Calculated results with some random noise added

In2O3 [Ia-3], interstitial Mn in charge state +3, bixbyite, unpaired electrons: 4 by approximate HSE06 (remark: r2SCAN's barrier changed by +0.40 eV from the smaller supercell to the larger, so it may not be converged in the cell's size) => kinetic barrier to long-range diffusion (in all three dimensions) 0.82 eV